bixbyite Dy2O3 (110)/tetragonal ScVO4 (110) / ML-r2SCAN+rVV10 with HSE06 band edges (remark: 4f levels left out) / hole barrier from Dy2O3 into ScVO4 0.92 eV